Every entry in this file is a machine-learned estimate of what the listed functional would return, not a calculated or measured result. Some random noise has been added.

System: the Ge(Si)-Naᵢ complex in Si; functional: ML-hybrid DFT (HSE06); pairing energy (positive if bound) for neutral defects: 0.4 eV.
Note that the ML-hybrid DFT (HSE06) pair binding energy for neutral pair from neutral constituents (positive = bound) for Cl on As's site next to interstitial C in zinc-blende AlAs (F-43m) is 2.6 eV.
For ML MoS₂ containing chlorine substituting for S and one ruthenium atom in place of a host Mo atom as nearest neighbours, ML-hybrid DFT (HSE06) gives the pair binding energy (neutral charge states, negative if unbound) as about 2.1 eV.
With exchange and correlation described by ML-hybrid DFT (HSE06), the binding energy of the complex (neutral defects, positive if bound) for Bi on Sb's site next to interstitial F in zinc-blende GaSb (F-43m) is 0.48 eV.
Our ML-DFT (r2SCAN) estimate of the relaxed work of separation (cost per unit area of detaching the film, with the impurity on the more favourable face) for Sn(100) deposited over 3.8e14 atoms/cm² of sulfur on HfO₂(001) (baddeleyite type) (remark: not checked against measurements) is 0.43 J/m2.
Note that the ML-hybrid DFT (HSE06) binding energy (positive if they attract) (between neutral defects) for a complex of zinc at an interstitial site and nitrogen on the oxygen site in rock-salt MgO is 5.7 eV.
The ML-r2SCAN+rVV10 data give the interfacial work of separation for molybdenum disilicide-structured MoSi₂(001) covered first with sulfur at 0.45 monolayer coverage and then with Re(0001) (remark: this method has passed no lab check, and failed one on pairs that react) as 1.0 J/m2.
Checked the ML-DFT (r2SCAN) relaxed film-substrate work of separation for Pd(111) on ZrO₂(210) (polar orthorhombic hafnia type) with an amount of carbon equivalent to 1/4 ML between them (remark: not checked against measurements) and got 1.22 J/m2.
For substitutional nitrogen paired with the carbon interstitial in silicon (Si), the ML-hybrid DFT (HSE06) binding energy of the complex (positive if bound) for neutral defects is 2.87 eV.
Using ML-DFT (r2SCAN), we find that the dopant segregation energy (positive if the dopant prefers the semiconductor interior to every interface site) for hafnium at an interstitial site at an interface site in the Er₅Si₃/SiGe(001) stack (remark: an idealized interface) is -3.0 eV.
In the ML-hybrid DFT (HSE06) description of aluminum at an interstitial site bound to a single Be4V defect in diamond cubic silicon (Fd-3m), the trap binding energy (last interstitial only, all species neutral, positive if trapped) is 2.8 eV.
Checked the ML-r2SCAN+rVV10 interfacial work of separation (both surfaces relaxed, impurity retained by the one that binds it more strongly) for the V(110)/spinel-structured MgAl₂O₄(001) interface after the addition of boron at a dose of 1.0e15 cm^-2 (remark: this method failed a lab check: a work of adhesion's change between two substrates) and got 0.7 J/m2.
